Crystal, Symmetry, Functional, Result
TiNbAl3O8, "C2/c, No. 15", ML-r2SCAN, mean linear thermal expansion at 300 K 3.7 ppm/K
CuAu3Zn3, "R-3, No. 148", ML-r2SCAN, formation energy -0.16 eV/atom